Rough figures, taken from calculations and perturbed at random

{"formula": "bixbyite Y2O3", "case": "calcium replacing an yttrium atom next to fluorine replacing an oxygen atom", "xc": "approximate HSE06", "binding energy (positive if they attract) (Fermi level at the conduction band's bottom) [eV]": -0.41}